Li$_{8}$TaN$_{7}$O$_{24}$ [R3], single N ↔ Ta site swap, charge: 0
functional: ML-r²SCAN
energy to exchange two nearby atoms: 3.86 eV